These calculated values have been blurred a little, so none is exact.

For the (Si$_{Al}$–Si$_{Al}$) defect complex in B3 AlAs, approximate hybrid DFT (HSE06) gives the association energy (neutral pair from neutral constituents, positive means attraction) as about 0.12 eV.
In the case of a vertical MoSeTe/WSeS heterostructure of monolayers (remark: this method failed a lab check: barrier for holes), the valence band offset E$_v$(WSeS) − E$_v$(MoSeTe) from approximate r²SCAN+rVV10 with HSE06 band edges is about -0.8 eV.
Within approximate DFT (r2SCAN), the partitioning energy (bulk GaAs minus bulk Ge) for interstitial copper at the interface of GaAs grown on (110)-oriented germanium (1.46×10¹⁴ per cm²) (remark: another sort of site lies lower) comes to 0.2 eV.
The approximate hybrid DFT (HSE06) association energy (Fermi level in the middle of the gap, positive means attraction) for the (O$_{S}$–N$_{S}$) defect complex in 2H-WS$_2$ (P6$_3$/mmc, #194) is 0.30 eV.
Here the association energy (neutral pair from neutral constituents, positive means attraction) for the (O$_{i}$–O$_{N}$) defect complex in beta-Si$_3$N$_4$ (remark: the host may rearrange around O_N(0)) is given by approximate hybrid DFT (HSE06) as 3.92 eV.
Q: What is the approximate r²SCAN+rVV10 with HSE06 band edges valence band offset E$_v$(Ca$_4$As$_2$O) − E$_v$(SrS$_2$) for Ca$_4$As$_2$O(001) (I4/mmm)/SrS$_2$(001) (I4/mcm)? A: 0.97 eV.
The predicted association energy (neutral pair from neutral constituents, positive means attraction) for the (H$_{i}$–Al$_{Zn}$) defect complex in zinc-blende ZnSe (F$\bar{4}$3m, #216), using approximate hybrid DFT (HSE06), is about 2.0 eV.
The energy of the lowest-lying structure found with net charge +2 and pair distance 5.08 Å, referenced to the closest pair for Zr on In's site next to Zr on In's site in bixbyite In2O3 (Ia-3), according to approximate DFT (r2SCAN), is about -0.09 eV.
